A fitted model's guesses for known or invented materials (not first-principles results).

When Ta on Bi's site in Sr4Bi2O (I4mm) is calculated with an ML model of the study of a defect (r²SCAN+rVV10, against HSE06's band edges, with one trapped carrier's self-interaction removed) (remark: further charges may be stable), the defect formation energy (DFE) with EF at the center of the band gap, under defect-favoring growth conditions is 3.0 eV.